Estimates, from a fitted model

For each compound: ML-estimated energy gap [eV]; ML-estimated thermal conductivity k [W/(m K)]; ML-estimated Debye temperature [K]
Li$_2$La$_2$Si$_2$SO$_7$ = 5.2 2.7 458
I-42d Fe15Si26 = 0.69 13 728
Sr$_{0.94}$Ca$_{0.06}$BrF = 6.9 1.3 254
Hg$_3$Te$_{1.5}$S$_{0.5}$IBr = 2.1 0.26 107
Cd9Co2Sb6As2 = 0.37 1.4 192
Al$_{0.16}$Ge$_{0.84}$O$_2$ = 5.2 8 472
copper sodium aluminum sulfide Cu$_{0.85}$Na$_{0.15}$Al$_5$S$_8$ = 3.0 2.6 412
potassium rubidium cobalt selenide K$_{0.784}$Rb$_{0.016}$Co$_{1.6}$Se$_2$ = 0.73 1.8 176
CoSn(BS$_3$)$_2$ = 1.5 2.5 320
HfS$_{0.5}$Se$_{1.5}$ = 1.3 4.8 200
SrZrV2O8 = 2.9 3.0 391
CsSrNdIn$_2$O$_6$ = 3.6 1.8 336
Tl2Li3P3O12 = 3.6 2.7 388
Lu$_2$O$_{2.8}$S$_{0.2}$ = 5.0 5.8 386
Ba3B1.56Sb0.44S6 = 2.9 0.8 220
cesium praseodymium zinc sulfide CsPrZnS$_3$ = 3.2 0.9 213
Cu$_{3.68}$Tl$_{0.32}$Ge$_7$Se$_{16}$ = 1.4 1.6 214
Sr$_3$Pr$_2$(PSe$_4$)$_4$ = 2.2 0.75 201
Cs$_6$Ag$_3$Sb$_9$O$_4$F$_{28}$ = 3.5 0.46 180
LaSbC4F10 = 5.1 1.1 185
cesium neodymium selenide CsNdSe$_2$ = 2.9 1.6 199
FeMoSe$_{0.4}$O$_{3.6}$ = 1.4 2.2 337
cesium gallium nitride Cs$_3$GaN$_2$ = 1.5 1.1 138
barium boride BaB$_{12}$ = 1.2 40 1016
Co$_3$B(SO)$_3$ = 1.7 3.9 370
Cs$_2$SnI$_{3.75}$Br$_{2.25}$ = 1.6 0.40 103
sodium praseodymium sulfide NaPrS$_2$ = 3.3 2.5 294
NiSb2Se4 = 0.49 1.0 179
Ti$_2$Lu$_2$S$_2$O$_5$ = 1.8 3.0 389
aluminum gallium magnesium telluride Al$_{1.8}$Ga$_{0.2}$MgTe$_4$ (I$\bar{4}$, #82) = 2.4 2.1 205
MnGeS0.98Se0.02 = 1.2 4.6 319
Rb$_2$MgSiS$_4$ = 4.0 0.9 207